ML estimates for materials that may not exist (not first-principles results):

With ML-r²SCAN+rVV10, we obtain for Mo in dilute solid solution in Sb [R-3m, No. 166] a heat of solution ΔH$_{sol}$ from the pure element of 2.26 eV.